Machine-learning estimates, not calculations

Calculations on a V_Hf vacancy beside the Hf vacancy in polar orthorhombic HfO2 with surrogate HSE06 yield a binding energy (positive if they attract) (v_Hf(0) + v_Hf(0) → v_Hf–v_Hf(0)) of 1.51 eV. With ML-DFT-HSE06, we obtain for vanadium (V, which isn't a vacancy) on Si's site next to interstitial Co in 4H-SiC in P63mc (remark: shallow levels aren't counted) a transition level above valence band (0/-1) of 2.85 eV.